Properties predicted by machine learning for real and hypothetical materials

Calculations on largely disordered CaCr in contact with a-SiO₂ with ML-r2SCAN (remark: a learned potential made the glass; this method failed a lab check) yield an effective work function of 2.98 eV.